Within ML-r2SCAN, YCuAuGe2 in P-1 is found to have a predicted energy band gap of 0.00 eV.